Machine-learning estimates, not calculations

compound, case, method, remark, (+1/+2) defect level above the top of the valence band [eV]
zinc blende silicon carbide, P_Si-Ni_i pair, surrogate HSE, shallow levels aren't counted, 0.34